tetragonal NiCuBi (P4/nmm, no. 129) was studied in ML-r²SCAN (remark: probably metallic, and in good metals electrons carry most of the heat), where its κ_min equals 0.573 W/m·K.